* a-Ti-N (24 at.% N, balance Ti, 2.305 g/cc): ML-r2SCAN meta-GGA (remark: a learned potential made the glass) dielectric constant κ (static) 16.6
* a-HfTiSiON (20.9 at.% Hf, 11.6 at.% Ti, 1.7 at.% Si, 60.5 at.% O and 5.3 at.% N): ML-r2SCAN meta-GGA (remark: a learned potential made the glass) dielectric constant κ (static) 21.8
* amorphous Al83Li13Pt4 oxide: ML-r2SCAN meta-GGA (remark: a learned potential made the glass) dielectric constant κ (static) 8.6
* amorphous Hf85Ba15 oxynitride with 49% N: ML-r2SCAN meta-GGA (remark: a learned potential made the glass) dielectric constant κ (static) 21.6
* amorphous Al69Si31 oxynitride with 22% N: ML-r2SCAN meta-GGA (remark: a learned potential made the glass) dielectric constant κ (static) 8.0
* a-Te-S-La (29 at.% S and 24 at.% La, balance Te): ML-r2SCAN meta-GGA (remark: a learned potential made the glass) dielectric constant κ (static) 27.5
* amorphous lanthanum aluminum zirconium oxide (La0.37Al0.36Zr0.27O1.635): ML-r2SCAN meta-GGA (remark: a learned potential made the glass) dielectric constant κ (static) 19.1
* amorphous calcium silicon zinc oxide (Ca0.6Si0.29Zn0.11O1.29): ML-r2SCAN meta-GGA (remark: a learned potential made the glass) dielectric constant κ (static) 10.9
* amorphous hafnium zirconium zinc oxide (Hf0.78Zr0.13Zn0.09O1.91): ML-r2SCAN meta-GGA (remark: a learned potential made the glass) dielectric constant κ (static) 19.8
* amorphous Al51Zn30Cu19 oxide: ML-r2SCAN meta-GGA (remark: a learned potential made the glass) dielectric constant κ (static) 10.2
* amorphous hafnium aluminum tantalum titanium oxide (Hf0.4Al0.33Ta0.18Ti0.09O1.925): ML-r2SCAN meta-GGA (remark: a learned potential made the glass) dielectric constant κ (static) 16.1
* a-Se-As-Ge (25 at.% As and 9 at.% Ge, balance Se): ML-r2SCAN meta-GGA (remark: a learned potential made the glass) dielectric constant κ (static) 9.6